Estimates for ideal, clean interfaces

Crystal	Functional	Remark	Ideal work of separation [J m⁻²]
Pm-3m NdHg(111) on Fm-3m Al(100)	ML-r2SCAN+rVV10	-	1.9
P6/mmm TaB2(10-11) on R-3m RbTmO2(0001)	ML-r2SCAN+rVV10	this method failed a lab check: work of separation	0.4
face-centered cubic rhodium (111)/tetragonal MnIr (101) interface	ML-r2SCAN+rVV10	-	5.2
hexagonal zirconium (10-10)/orthorhombic AuSn4 (010) interface	ML-r2SCAN+rVV10	-	2.8
tetragonal tungsten disilicide (001)/monoclinic lutetium niobate (010) interface	ML-r2SCAN+rVV10	this method failed a lab check: work of separation	1.2
Pm-3m ThTe(110) on P21/c Ca3WO6(001)	ML-r2SCAN+rVV10	this method failed a lab check: work of separation	1.8
hexagonal AuSn (0001)/CsCl-type YAg (100) interface	ML-r2SCAN+rVV10	-	3.5
interface between nickel (111) and dititanium nitride (111)	ML-r2SCAN+rVV10	this method has passed no lab check, and failed one on pairs that react	3.7